Ba2Hg(BO3)2(100) slab [Aea2] / ML-r2SCAN meta-GGA / ionization potential (IP) 5.2 eV
SrCdI4(110) slab [Cmcm] / ML-r2SCAN+rVV10 / ionization potential (IP) 6.7 eV
Y2GeS5 [P21/c], (230) surface / ML-r2SCAN meta-GGA / ionization potential (IP) 6.2 eV
Li3VO4(001) slab [Cmce] / ML-r2SCAN meta-GGA / ionization potential (IP) 6.6 eV
RbTaO3 [C2/m], (001) surface / ML-r2SCAN meta-GGA / ionization potential (IP) 4.4 eV
LiBaO2(0001) slab [R-3m] / ML-r2SCAN meta-GGA / ionization potential (IP) 3.1 eV
CsRbGeSe2S(112) slab [C2/m] / ML-r2SCAN+rVV10 / ionization potential (IP) 4.8 eV
NaBiCd2Te2S2(0001) slab [R-3m] / ML-r2SCAN+rVV10 / ionization potential (IP) 3.3 eV
InB3N4 [P63mc], (10-10) surface / ML-r2SCAN meta-GGA / ionization potential (IP) 5.1 eV
LaY(BO3)2(001) slab [P1] / ML-r2SCAN+rVV10 / ionization potential (IP) 6.1 eV
K2W2O7(100) slab [C2/c] / ML-r2SCAN meta-GGA / ionization potential (IP) 6.2 eV
Li4Mg2Ga20O33F2(0001) slab [R-3m] / ML-r2SCAN meta-GGA / ionization potential (IP) 8.0 eV
BaNdSn2S6(110) slab [Pmc21] / ML-r2SCAN meta-GGA (remark: 4f levels left out) / ionization potential (IP) 5.1 eV
CuCdAlTe3(010) slab [Cc] / ML-r2SCAN meta-GGA / ionization potential (IP) 5.0 eV
C28H28Br2Cd2N4O10(001) slab [P-1] / ML-r2SCAN+rVV10 / ionization potential (IP) 6.0 eV
Ca3Si6O12N2(2-1-13) slab [R-3] / ML-r2SCAN meta-GGA / ionization potential (IP) 6.0 eV
Sr4TiN4 [P-1], (10-1) surface / ML-r2SCAN meta-GGA / ionization potential (IP) 1.9 eV
La3Y3Ga2S12(110) slab [Cmc21] / ML-r2SCAN meta-GGA / ionization potential (IP) 5.7 eV
Zn2SnO4(010) slab [Pbam] / ML-r2SCAN meta-GGA / ionization potential (IP) 6.6 eV
ScS2(100) slab [C2/m] / ML-r2SCAN meta-GGA / ionization potential (IP) 6.0 eV
Bi2O3(100) slab [Pbcn] / ML-DFT (PBEsol) / ionization potential (IP) 5.0 eV
Rb6Ge2PbO9 [P312], (10-11) surface / ML-r2SCAN meta-GGA / ionization potential (IP) 3.7 eV
GaSiAsSe [P-6m2], (10-12) surface / ML-r2SCAN meta-GGA / ionization potential (IP) 5.3 eV
Sr4OF6(201) slab [P42/nmc] / ML-r2SCAN meta-GGA / ionization potential (IP) 5.1 eV
RbBa2Ta3O10(101) slab [P4/mmm] / ML-r2SCAN+rVV10 / ionization potential (IP) 5.4 eV
ordered In0.5Al0.5P(110) slab [P-4m2] / ML-r2SCAN+rVV10 / ionization potential (IP) 5.7 eV
BaMgSe2(103) slab [Pnma] / ML-r2SCAN meta-GGA / ionization potential (IP) 4.8 eV
NaLi2AsS4 [I-42m], (001) surface / ML-r2SCAN meta-GGA / ionization potential (IP) 6.1 eV
Li12Mg3Hf2Zr7As18(010) slab [Cm] / ML-r2SCAN meta-GGA / ionization potential (IP) 4.4 eV
CaZrTi2O7(110) slab [Pbam] / ML-r2SCAN meta-GGA / ionization potential (IP) 6.6 eV
CaZr(AsO4)2(001) slab [I-4m2] / ML-r2SCAN+rVV10 / ionization potential (IP) 7.6 eV
Cs2TiO3(010) slab [Cmce] / ML-r2SCAN+rVV10 / ionization potential (IP) 3.8 eV